Crystal & Symmetry & Method & Width of hyperbolic range [eV] \\
\hline
BaZn2GaSn & I4mm & ML-r2SCAN meta-GGA & 0.000 \\
monoclinic AuTe₂F & No. 8 & ML-r²SCAN+rVV10 & 0.000 \\
La2CaB & Amm2 & ML-r2SCAN meta-GGA & 0.000 \\
orthorhombic W₃Co₂Ir₃ & No. 71 & ML-r2SCAN meta-GGA & 0.000 \\
Nb12PbSb3 & Pmmm & ML-r2SCAN meta-GGA & 0.000 \\
monoclinic Ba₃AgZn₃ & No. 12 & ML-r2SCAN meta-GGA & 0.000 \\
Sr2Te3AuGa4 & P-4m2 & ML-r2SCAN meta-GGA & 0.127 \\
monoclinic Sr₂Zn₃Si & No. 8 & ML-r2SCAN meta-GGA & 0.000 \\
ZrRu6In5 & Cmmm & ML-r2SCAN meta-GGA & 0.000 \\
orthorhombic MnPd₃Ge₂ & No. 26 & ML-r2SCAN meta-GGA & 0.000 \\
Sr2MgAu4Ga3 & P-4m2 & ML-r2SCAN meta-GGA & 0.000 \\
In2Sn2S3 & C2/c & ML-r²SCAN+rVV10 & 0.000 \\
Hf6O & P-31c & ML-r2SCAN meta-GGA & 0.000 \\
monoclinic SrAu₂In₂ & No. 12 & ML-r2SCAN meta-GGA & 0.000 \\
monoclinic Mg₄Ag₂In₅ & No. 10 & ML-r2SCAN meta-GGA & 0.000 \\
tetragonal BaPtBi & No. 109 & ML-r²SCAN+rVV10 & 0.000 \\
orthorhombic La₄AsS₃ & No. 65 & ML-r²SCAN+rVV10 & 0.000 \\
tetragonal La₂MnZn₂Cu & No. 123 & ML-r2SCAN meta-GGA & 0.000 \\
tetragonal ErSr₆Ni₂ & No. 123 & ML-r2SCAN meta-GGA & 0.000 \\
hexagonal WMg & No. 187 & ML-r2SCAN meta-GGA & 0.014 \\
rhombohedral Y₃Pd₄ & No. 148 & ML-r2SCAN meta-GGA & 0.000 \\
orthorhombic Ga₂RuGe₂ & No. 65 & ML-r2SCAN meta-GGA & 0.000 \\
rhombohedral BaReS & No. 167 & ML-r2SCAN meta-GGA & 0.240 \\
TiCr2SiAs2 & P63/mmc & ML-r2SCAN meta-GGA & 0.000 \\
BaRhCuAl5 & Imm2 & ML-r2SCAN meta-GGA & 0.000 \\
LaTiIr2Al & P4/nmm & ML-r2SCAN meta-GGA & 0.000 \\
orthorhombic ScGa₃Cu₂Ag₂ & No. 63 & ML-r2SCAN meta-GGA & 0.000 \\
Y2Pd6As3 & P-62m & ML-r2SCAN meta-GGA & 0.000 \\
rhombohedral BaHf₂Al₃ZnIr₅ & No. 166 & ML-r2SCAN meta-GGA & 0.000 \\
orthorhombic CaLaIr₂Yb & No. 44 & ML-r2SCAN meta-GGA & 0.000 \\
tetragonal LaZr₂Ti₂ & No. 127 & ML-r2SCAN meta-GGA & 0.000 \\
orthorhombic Pd₂NiPt₃ & No. 65 & ML-r2SCAN meta-GGA & 0.000 \\